ML-r2SCAN gives the CdCa2SrO4(10-14) surface (R-3m, rhombohedral) a tensile surface stress averaged over directions of 1.89 N/m.
ML-r2SCAN gives the (111) surface of HfZr3O6 (Cmm2) a tensile surface stress averaged over directions of 1.48 N/m.
ML-r2SCAN predicts that the Pd3Ir12Al23Ho10(010) surface (Pmna, orthorhombic) has a tensile surface stress averaged over directions of 1.22 N/m.
ML-r2SCAN+rVV10 gives the CrO2Cl2(100) surface (P2_1/c, monoclinic) a tensile surface stress averaged over directions of -0.01 N/m.
ML-r2SCAN predicts that the (100) surface of La5Si4 (P41212) has a tensile surface stress averaged over directions of 0.93 N/m.
ML-r2SCAN gives the PdNi5AcNa(110) surface (Fd-3m, cubic) a tensile surface stress averaged over directions of 1.29 N/m.
ML-r2SCAN gives the AgCoHf4(001) surface (P4/mmm, tetragonal) a tensile surface stress averaged over directions of 1.71 N/m.
ML-r2SCAN predicts that the (110) surface of PdAl2 (Fm-3m) has a tensile surface stress averaged over directions of 0.23 N/m.
ML-r2SCAN predicts that the IrZnY2O6(010) surface (P2_1/c, monoclinic) has a tensile surface stress averaged over directions of 0.83 N/m.
ML-r2SCAN+U predicts that the (110) surface of Mg2VO3 (Ibam) has a tensile surface stress averaged over directions of 1.60 N/m.
ML-r2SCAN gives the BaAs2O6(100) surface (P2_1/c, monoclinic) a tensile surface stress averaged over directions of 0.33 N/m.
ML-r2SCAN predicts that the Ru2YGe2(111) surface (Fddd, orthorhombic) has a tensile surface stress averaged over directions of 1.40 N/m.